Na(110)/ZrO2(111) (baddeleyite structure) | ML-r2SCAN+rVV10 with HSE06 band edges | electron barrier 0.44 eV